Estimates, from a fitted model

compound | ML-estimated lattice parameter a [nm]
PtFeTiGa3 [Pm-3m] | 0.5872
SrMg2Ni2Ge2 [R-3m] | 0.5091
Os0.64Ru0.36 [P63/mmc] | 0.2729
FeMgCsF6 [Fd-3m] | 0.958
MoNa3IO4 [P4/nmm] | 0.750
CuNdP2 [P4/nmm] | 0.3884
Ho2.6Eu0.4BWO9 [P63] | 0.926
Sn2Sr3O5F4 [I4/mmm] | 0.4273
BiMnLi [F-43m] | 0.5390
In2Co3Ho [P6/mmm] | 0.6094
BaY2Sc2O7 [P42/mnm] | 0.5973
CuTiHfAs [P4/nmm] | 0.3800
Zn2Pd3B [P4332] | 0.729
Os2CoCuMg2 [P42/mnm] | 0.5216
In2Na3Cs3F12 [Ia-3d] | 1.059
AuPt3 [Pm-3n] | 0.4017
Cs2LiRhC6O6 [Fm-3m] | 1.016
Zn0.91Cu2.02Sn1.04Se2.11S1.89 [I-4] | 0.5523
ThCr2Si2-type SmSi2Co2 | 0.3912
NiCu2C6N6 [P-31m] | 0.679
SrCsSb [P4/nmm] | 0.5909
CeB2 [P6/mmm] | 0.3609
Eu0.96Ca0.04AuSb [P63/mmc] | 0.4701
Al3K [I4/mcm] | 0.799
Pd2.3648Ni0.5912Au0.092Sn0.952 [Pm-3m] | 0.3939
Ba2CaPd2Bi2O8 [I4/mmm] | 0.4576
MoTaSr2O6 [I4/m] | 0.5981
Ru4CaLa [Fd-3m] | 0.743
Cu4Al8Y [I4/mmm] | 0.841
Os2FeZr6 [P-62m] | 0.766
SmMn2Si1.7Ge0.3 [I4/mmm] | 0.3985
Gd0.81Y0.19Ni3 [R-3m] | 0.5117